Predictions of a model fitted to DFT for materials that may not exist:

an ML model of the study of a defect (r²SCAN, against HSE06's band edges) predicts that a Be_Al center in ZnAlAsSe (space group No. 160) (remark: further charges may be stable) has a defect formation energy at mid-gap under the most favorable growth conditions of 0.3 eV. ML-r²SCAN+rVV10 with HSE06 band edges predicts that hexagonal WSe2(0001)/InSe(0001) [P-6m2] has a valence band lineup (WSe2 measured from InSe) of 0.5 eV. ML-r2SCAN predicts that NaCaMgTi3C3S2 (space group No. 99) has a predicted electronic band gap of 0.0 eV. ML-r²SCAN with HSE06 band edges predicts that a Co_Cu center in Cu2InVSe4 (space group No. 40) (in the growth that favours it most) (remark: further charges may be stable) has a formation energy (EF = Eg/2) of 0.5 eV. ML-GW (G0W0@r²SCAN) gives Cs2SnAs2 (space group Ibam) a predicted electronic band gap of 2.1 eV. ML-r²SCAN+rVV10 gives Na(110) in contact with ZrN(001) (remark: this method failed a lab check) a work of separation W_sep of 0.7 J/m^2. ML-r²SCAN+rVV10 gives Cd4P2Te (space group No. 122) (remark: without LO-TO splitting) a highest optical phonon frequency at Γ of 318 cm^-1. ML-r2SCAN predicts that the (010) surface of Ta3MnS2O12 (space group Pc) (from the bulk band edges) has an ionization potential of 6.7 eV. ML-HSE06 + spin-orbit coupling gives a Cd0.5625Hg0.4375Te/Mg0.875Cd0.125Te heterostructure, (001) orientation, at the in-plane lattice constant of CdTe (remark: this method failed a lab check) a conduction band lineup (Cd0.125Mg0.875Te measured from Hg0.4375Cd0.5625Te) of 1.4 eV. ML-r²SCAN+rVV10 gives the (130) surface of BaScAgSe2S (space group Cmcm) (from the bulk band edges) an ionization potential of 4.3 eV. ML-r²SCAN+rVV10 with HSE06 band edges predicts that 1L-h-BN on a Fe(100) electrode (remark: this method failed a lab check) has a Schottky barrier Φn of 1.8 eV. ML-r2SCAN gives a Va_Mn (q = 0) center in Sc3Mn2Cu9 (space group No. 71) (Mn-rich) a formation enthalpy of 1.2 eV. ML-r²SCAN+rVV10, quasi-harmonic to first order predicts that Sr5Sb3 (space group P63/mcm) has a mean linear thermal expansion coefficient at room temperature from r2SCAN of 16 10⁻⁶/K. ML-r²SCAN+U predicts that Sr15Zn8PbIr8O48 (space group No. 1) has a heat of formation of -2.0 eV atom⁻¹. ML-r²SCAN+rVV10 gives the (100) surface plane of Cs2Cd5SnP2I8 (space group No. 64) an ionization potential of 5.2 eV. ML-r²SCAN+rVV10 predicts that BaO (space group No. 194) (remark: without LO-TO splitting) has a highest optical phonon frequency at Γ of 334 cm^-1. ML-r²SCAN with HSE06's shift gives glassy In0.82Si0.11Zn0.07O1.52 (remark: a learned potential made the glass; this method failed a lab check) a predicted Tauc optical gap of 2.3 eV. ML-r²SCAN and r²SCAN+rVV10 gives SrAlSi5O2N7 (space group P1) a static εr of 13. ML-r²SCAN with HSE06 band edges predicts that a Va_Ag center in Ag2Si4O9 (space group No. 12) (remark: further charges may be stable) has a (0/-) acceptor level above the valence band of 1.4 eV. ML-r²SCAN+rVV10 gives In2Sn5Bi2 (space group No. 164) a heat of formation of 0.1 eV atom⁻¹. ML-r2SCAN predicts that CaMgSi (space group Pnma) (remark: without LO-TO splitting) has a highest optical phonon frequency at Γ of 308 cm^-1. ML-r2SCAN predicts that the (10-2) surface plane of Sc12Al3Cu3Ir4 (space group No. 11) has a WF of 3.4 eV. ML-HSE06 gives SrNb15C8 (space group No. 194) a predicted electronic band gap of 0.0 eV. ML-r2SCAN predicts that Sr6Hf2ScRe3O21 (space group No. 123) has a plasma energy of 1.8 eV. ML-r²SCAN+rVV10 predicts that KSmS2 (space group R-3m) (at 300 K) has a κ_lat without phonon-isotope scattering of 5 W/m-K. ML-r2SCAN gives the (10-11) surface plane of Cd8Ge8Sb4As9P3 (space group No. 143) an ionization potential of 4.9 eV. ML-r2SCAN predicts that Y2Te2S (space group No. 60) has an optical dielectric constant of 8. ML-r2SCAN gives Be3Ta on a-Al2O3, interfacial oxygen 4.5 nm⁻² (remark: a learned potential made the glass; this method failed a lab check) an effective work function (EWF) of 3.9 eV. ML-r²SCAN and r²SCAN+rVV10 predicts that Ti3TaVO11 (space group No. 11) has a static εr of 64. ML-DD-RSH-CAM with spin-orbit coupling predicts that C4H8N10O2 (space group No. 2) has a predicted electronic band gap of 5.9 eV. ML-r2SCAN gives ZnGaSi2Ge4 (space group No. 47) a resistivity ρ at 300 K of 29 micro-ohm cm. ML-r2SCAN gives MnRe on amorphous Al2O3 (remark: a learned potential made the glass) an unrelaxed Wad of 2.3 J/m^2.